Compound	Symmetry	System	Functional	Remark	Result
Al (111)/ZrTe3 (001) junction	-	-	ML-r²SCAN+rVV10	this method failed a lab check	work of separation 0.7 J/m²
Ba2SrTeO6	Fm-3m	-	ML-r²SCAN	without LO-TO splitting	highest zone-center phonon 759 cm-1
AgBrF5	P-1	-	ML-GW (G₀W₀@HSE06)	-	estimated band gap 3.6 eV
Pb0.5Ca0.5TiO3–PbSn0.75Hf0.25O3 heterointerface, (001) orientation, at the in-plane lattice constant of CaZr0.5Sn0.5O3	-	-	an ML model of a dielectric-dependent hybrid + SOC	this method failed a lab check	hole barrier from the first layer into the second 0.6 eV
CsRbTiTe3	P21/c	-	ML-G0W0 with spin-orbit coupling	-	estimated band gap 1.7 eV
amorphous Fe77B17Ba6	-	-	ML-r²SCAN	a learned potential made the glass; the modulus is about 15% above a fully relaxed glass's	Young's modulus 114 GPa
BaCa2In4Mo3O12 (110)	Cmm2	from the bulk band edges	ML-HSE	-	ionization potential 4.0 eV
Ta2Ni3Cu	I-43m	-	ML-r²SCAN	-	plasma frequency 2.7 eV
glassy As0.16Se0.4S0.44	-	-	ML-r²SCAN	a learned potential made the glass	static dielectric constant 7.2
Cd4Te3Se	R3m	substitutional lithium on the cadmium site	ML-DD-RSH-CAM	further charges may be stable	transition level above valence band (0/-1) 0.1 eV
Ce2MnSe4	P21	-	ML-r²SCAN	-	static dielectric constant 20
CaNiGa6	P4/mmm	-	ML-r²SCAN	-	formation energy -0.4 eV/atom